Formula & Space group & Theory & Remark & Highest phonon wavenumber at q = 0 (without LO–TO splitting) [cm-1] \\
\hline
FeP2TeO8 & P-1 & ML-r²SCAN+U & without LO-TO splitting & 1222 \\
BaCd(SeO4)2 & Cm & ML-r2SCAN & without LO-TO splitting & 910 \\
Ti$_2$ZnAlN & P3m1, #156 & ML-r2SCAN & without LO-TO splitting & 573 \\
Hf$_7$BePt$_4$S$_{19}$ & P$\bar{1}$, #2 & ML-r²SCAN+rVV10 & without LO-TO splitting & 491 \\
rubidium hydroxide & P2$_1$/m, #11 & ML-r2SCAN & without LO-TO splitting & 3775 \\
K$_2$MgZn$_2$Te$_4$ & C2/m, #12 & ML-r²SCAN+rVV10 & without LO-TO splitting & 241 \\
Nb$_2$Ir$_2$GaBi & I$\bar{4}$2d, #122 & ML-r2SCAN & without LO-TO splitting & 240 \\
Li2InGaS4 & I-4 & ML-r2SCAN & without LO-TO splitting & 391 \\
monoclinic Li$_2$Co(SO$_4$)$_2$ & - & ML-r²SCAN+U & without LO-TO splitting & 1244 \\
SrBe$_2$P$_2$ & P$\bar{3}$m1, #164 & ML-r²SCAN+rVV10 & without LO-TO splitting & 514 \\
Sn$_3$Ir$_2$Se$_3$ & R$\bar{3}$, #148 & ML-r²SCAN+D4 & without LO-TO splitting & 243 \\
RhAl2 & Pa-3 & ML-r2SCAN & without LO-TO splitting & 365 \\
TlMgRhO$_4$ & P3m1, #156 & ML-r2SCAN & without LO-TO splitting & 616 \\
Ca$_2$BiTaO$_6$ & Fdd2, #43 & ML-r2SCAN & without LO-TO splitting & 781 \\
RhAsSe & P2$_1$, #4 & ML-HSEsol & without LO-TO splitting & 300 \\
Ca3SnTi2Si3O15 & C2/c & ML-PBE0 & without LO-TO splitting & 1029 \\
Ca$_2$InPN$_4$ & P$\bar{1}$, #2 & ML-r2SCAN & without LO-TO splitting & 946 \\
Mg$_6$V$_9$Ir$_7$O$_{36}$ & R3, #146 & ML-r²SCAN+U & without LO-TO splitting & 767 \\
Zn4V2O9 & P21 & ML-r2SCAN & without LO-TO splitting & 923 \\
Sn$_3$GeS$_4$ & R3, #146 & ML-r²SCANh & without LO-TO splitting & 309 \\
PdC3N4H2 & Pna21 & ML-r2SCAN & without LO-TO splitting & 3504 \\
BaSr$_6$CaSe$_8$ & P6$_3$/m, #176 & ML-r²SCAN+rVV10 & without LO-TO splitting & 199 \\
ScFeN$_2$ & I$\bar{4}$2m, #121 & ML-r2SCAN & without LO-TO splitting & 674 \\
Sr2RhVO6 & I4/m & ML-r²SCAN+U & without LO-TO splitting & 783 \\
ZnAl$_3$SnN$_5$ & I$\bar{4}$, #82 & ML-r2SCAN & without LO-TO splitting & 746 \\
Tl$_3$Al$_7$S$_{12}$ & P2$_1$, #4 & ML-r²SCAN+rVV10 & without LO-TO splitting & 536 \\
SrCa$_{11}$Cr$_3$TeO$_{18}$ & P3, #143 & ML-r2SCAN & without LO-TO splitting & 699 \\
NaPrSeS & P2$_1$/m, #11 & ML-r²SCAN+rVV10 & without LO-TO splitting & 251 \\
RuAl$_2$ & Fddd, #70 & ML-r2SCAN & without LO-TO splitting & 464 \\
thallium magnesium trifluoride & P6$_3$/mmc, #194 & ML-r²SCAN+rVV10 & without LO-TO splitting & 533 \\
Sr$_2$Cu(AsO$_4$)$_2$ & C2/m, #12 & ML-r2SCAN & without LO-TO splitting & 890 \\
Sr$_2$YPtO$_6$ & P2$_1$/c, #14 & ML-r²SCAN+U & without LO-TO splitting & 733 \\